{"formula": "Nb3Ta8Ag", "sg": "#156", "xc": "ML-r2SCAN", "ρλ along the worst axis [×10⁻¹⁶ Ω m²]": 19.4}
{"formula": "Ti2Mn4Au3C3", "sg": "C2/c", "xc": "ML-r2SCAN", "ρλ along the worst axis [×10⁻¹⁶ Ω m²]": 43.1}
{"formula": "Ca3NiAl3Ge2", "sg": "#189", "xc": "ML-r2SCAN", "ρλ along the worst axis [×10⁻¹⁶ Ω m²]": 31.9}
{"formula": "YCo2Ni2", "sg": "C2", "xc": "ML-r2SCAN", "ρλ along the worst axis [×10⁻¹⁶ Ω m²]": 18.9}